Surrogate-model predictions

Q: What does surrogate HSE06 give for a C_O substitution next to Ti on the La site in rhombohedral LaAlO3 (remark: shallow levels aren't counted)?
A: The thermodynamic charge transition level (+5/+3) from the valence band is 2.24 eV.

Q: What does ML-r2SCAN give for Br(i) with charge +3 in hexagonal La2O3?
A: The migration energy is 1.57 eV.

Task: estimate the estimated HSE06 result for the Cd_Ga substitutional defect and Na substituting for Ga on neighbouring sites in α-GaN.
Answer: complex binding energy with E_F at the conduction band's bottom -0.98 eV

Task: estimate the surrogate r2SCAN result for Cl_Si + V_Si complex in charge state -1 in SiC (space group P63mc) (4H).
Answer: migration barrier 4.84 eV